Output of a DFT surrogate for real and hypothetical materials (not simulated directly).

interface of GaAsSb (Sb content 87.5%) with AlSb, coherently strained to (001)-oriented In0.875Al0.125As / ML-HSE06 with spin–orbit coupling (remark: this method failed a lab check) / hole barrier from the first layer into the second: 0.35 eV
interface of InGaAs (In content 87.5%) with InAlP (In content 68.75%), coherently strained to (001)-oriented In0.25Ga0.75As / ML-HSE06 with spin–orbit coupling (remark: this method failed a lab check) / hole barrier from the first layer into the second: 0.81 eV
interface of AlGaN (Al content 81.25%) with In0.125Al0.5Ga0.375N, coherently strained to (0001)-oriented GaN / ML-HSE06 with spin–orbit coupling (remark: this method failed a lab check) / hole barrier from the first layer into the second: -0.27 eV
Hg0.5625Zn0.4375S/Si0.28125Ge0.71875 on Si0.25Ge0.75(001) / ML-HSE06 with spin–orbit coupling (remark: this method failed a lab check) / hole barrier from the first layer into the second: -1.13 eV